All values below are estimates from a machine-learned model of what the named method would give, not calculations or measurements. Some random noise has been added.

The interfacial work of separation obtained with ML-predicted r²SCAN+rVV10 for the palladium(111)/hafnium oxide (210) (polar orthorhombic hafnia structure) boundary decorated with carbon at an areal density of 7.0 nm^-2 (remark: this method failed a lab check: a work of adhesion's change between two substrates) is 1.0 J/m^2.
Turning to the copper(001)/TiSi-terminated pentatitanium trisilicide (0001) (Mn5Si3 type) boundary decorated with hydrogen at an areal density of 6.3 nm^-2 (remark: this method has passed no lab check, and failed one on pairs that react), the ML-predicted r²SCAN+rVV10 interfacial work of separation (both surfaces relaxed, impurity retained by the one that binds it more strongly) amounts to about 2.6 J/m^2.
The entry for lithium tantalate (10$\bar{1}$0) (lithium niobate type) coated with platinum(001), with an amount of silicon equivalent to 0.59 ML at the boundary (remark: not checked against measurements) records the ML-predicted DFT-r2SCAN work of adhesion (energy per area to part the interface into relaxed surfaces, leaving the impurity where the energy is lower) as 1.15 J/m^2.
The value we adopt for the ML-predicted r²SCAN+rVV10 work of separation after relaxation of the iridium(001)-on-dinickel silicide (210) (Co2Si type) interface carrying fluorine at an areal density of 3.2 nm^-2 (remark: this method has passed no lab check, and failed one on pairs that react) is about 3.1 J/m^2.
